Surrogate-model predictions

monoclinic gallium oxide (100) with an orthorhombic Sr3As4 (010) overlayer by surrogate r2SCAN+rVV10 => work of separation 0.6 J/m²
Fm-3m HfB12(111) on P4/nmm CaHCl(001) by surrogate r2SCAN+rVV10 (remark: this method failed a lab check: work of separation) => work of separation 0.3 J/m²
monoclinic ditellurium pentoxide (001) with a cubic iridium (100) overlayer by surrogate r2SCAN+rVV10 (remark: this method failed a lab check: work of separation) => work of separation 1.9 J/m²
Pnma NdGaO3(001) on R-3m NaHF2(11-20) by surrogate r2SCAN+rVV10 => work of separation 1.1 J/m²
Fd-3m LaRu2(110) on Ia-3 Y2O3(110) by surrogate r2SCAN+rVV10 (remark: this method failed a lab check: work of separation) => work of separation 1.7 J/m²
P63/mcm Hf5Ge3(10-10) on P-421c Pd4Se(110) by surrogate r2SCAN+rVV10 => work of separation 4.8 J/m²
TiAl-terminated Ti3AlN (001)/ruthenium aluminide (110) interface by surrogate r2SCAN+rVV10 (remark: this method has passed no lab check, and failed one on pairs that react) => work of separation 4 J/m²
orthorhombic perovskite sodium magnesium fluoride (010) with a bcc tungsten (110) overlayer by surrogate r2SCAN+rVV10 (remark: this method failed a lab check: work of separation) => work of separation 0.8 J/m²